Estimates, from a fitted model

For each compound: ML-estimated average atomic volume [Å³ per atom]; ML-estimated melting point [K]; ML-estimated thermal conductivity κ [W/(cm K)]; ML-estimated highest phonon frequency [meV]
K2VCuTe4 is 32.6, 906, 0.0088, 37.0
Li4Nd3P0.02As3.98 is 20.7, 1775, 0.0225, 43.4
Y2H6Hg5O11 is 12.47, 873, 0.0134, 268
BaTlTaO4 is 16.67, 1486, 0.0123, 92.5
Ca3Al3TaGe2O14 is 12.32, 1770, 0.0157, 115
Na2Cu3Sb4O12F4 is 12.31, 1237, 0.0298, 111
AlTe10As6 (R-3m) is 27.9, 719, 0.0088, 29.2
InKN2O9 is 14.80, 619, 0.0145, 179
CsAu3N2 is 23.9, 833, 0.0180, 89.6
Cs2Pt3Se4 (Fmmm) is 28.9, 1167, 0.0126, 30.3
EuPdF7 is 13.69, 843, 0.0206, 76.2
LiYGd4 is 31.4, 1134, 0.051, 23.5
Cs6Dy21Se34Br is 30.4, 1851, 0.0108, 27.0
TaHg3O4 is 16.94, 1067, 0.0147, 89.9
RbDyZnS3 is 25.4, 1510, 0.0146, 41.9
BiFeH7C2Se3O8 is 12.76, 633, 0.0102, 364
Cl9O2Pr4Rb2 is 25.9, 1182, 0.0099, 54.5
CsSnN is 27.4, 879, 0.0190, 75.6
IrS is 15.41, 1736, 0.324, 49.9
LiCr1.1Mn0.9O4 is 9.99, 1580, 0.0387, 87.5
Rb3Ge2P5S18 is 25.7, 812, 0.0109, 75.0
AgScSi is 17.52, 1712, 0.0374, 41.3
TlTm2 is 26.6, 1641, 0.090, 17.2
TlAl0.55Ga0.45O2 is 15.77, 1286, 0.0188, 101